Surrogate-model predictions

According to ML-r²SCAN+rVV10, the NbAs(001)/YSi(010) interface has a work of separation of 2.59 J/m². According to ML-r²SCAN+rVV10, Ru(0001) deposited on anti-CdI2-structured Nb2C(0001) (remark: this method has passed no lab check, and failed one on pairs that react) has a work of separation of 5.84 J/m². According to ML-r²SCAN+rVV10, the NiAl(111)/Ni5Ge3(100) interface has a work of separation of 3.66 J/m². According to ML-r²SCAN+rVV10, the CdSnAs2(100)/Gd3BiO3(100) interface has a work of separation of 0.78 J/m².